Properties predicted by machine learning (not first-principles results)

We ran ML-r²SCAN+rVV10 on ordered Hg0.5Zn0.5Te (space group I-42d, no. 122) and found that its transverse speed of sound is 1.6 km/s.
We ran ML-r2SCAN meta-GGA on TlDy6Si2 (space group P-62m, no. 189) and found that its ρ is 8.5 g cm⁻³.
When TiRbCsTe3 (space group C2/m, no. 12) is calculated with ML-r²SCAN+rVV10 shifted to the HSE06 gap, the zero-frequency electronic birefringence Δn(0) is 0.3.
We ran ML-r²SCAN+rVV10 on ZrAgTe2 (space group Cm, no. 8) and found that its interband ε_2 at 1.5 eV is 10.